Surrogate-model predictions

* Pnma Mg2SiO4(100) on Pmn21 Cu2CdSiS4(110): ML-estimated r2SCAN+rVV10 W_sep 0.64 J/m²
* rhombohedral AlF3(0001) on a rhombohedral KSmS2(0001) substrate: ML-estimated r2SCAN+rVV10 W_sep 0.34 J/m²
* cubic LaZn(110) on a hexagonal LiO(11-20) substrate: ML-estimated r2SCAN+rVV10 (remark: this method failed a lab check: work of separation) W_sep 5.69 J/m²
* Ta(110) on a TaSi2(11−21) (C40 type) substrate: ML-estimated r2SCAN+rVV10 (remark: this method has passed no lab check, and failed one on pairs that react) W_sep 4.47 J/m²